Rough figures, taken from calculations and perturbed at random

When B in interstitial configuration [+3] in wurtzite ZnO is calculated with approximate r2SCAN, the activation energy for migration (within the (0 0 1) plane) is 1.12 eV.
When interstitially diffusing Sb [-1] in YF3 (orthorhombic) is calculated with approximate r2SCAN (remark: The r2SCAN search in 64 sites also met a path whose top is at only about 0.5 eV; The lowest form's or the saddle's largest moves, in the smaller cell and then in HSE06, add up to over 0.8 Å, so HSE06's value is less sure), the diffusion barrier (within the (0 1 0) plane) is 0.6 eV.